Learned estimates of DFT results for possibly hypothetical materials (not first-principles results).

When Nb4W3Mn (space group P4/mmm) is calculated with ML-DFT-r2SCAN, the predicted VBM–CBM gap is 0.00 eV.

When the hexagonal BeO(11$\bar{2}$0)/cubic Si(111) interface is calculated with ML-r2SCAN+rVV10 (remark: this method failed a lab check), the separation work is 0.89 J m-2.

We ran ML-DFT-r2SCAN on the (100) surface of GdPdSn (space group Pnma) and found that its electron work function is 2.62 eV.

We ran ML-r2SCAN+rVV10 with HSE06 band edges on trigonal Nd$_2$O$_2$S(0001) contacted by cubic TaC(100) (remark: this method failed a lab check; 4f levels left out) and found that its n-type Schottky barrier height is 1.03 eV.